Sn8Ga3KBr12 (R32, rhombohedral) by ML-DD-r2SCANH with spin-orbit coupling -> estimated band gap 2.28 eV